Surrogate-model predictions for possibly hypothetical materials (not simulated directly)

When Sr4MgPbSe6 [Imm2] is calculated with ML-r2SCAN, the electron effective mass including polaronic renormalisation is 0.81 m_0.